1. Ag$_{3}$NSO$_{3}$ (R3c), interchange of one N atom and one O atom, charge: 0: ML-r²SCAN formation energy of a close antisite pair 0.69 eV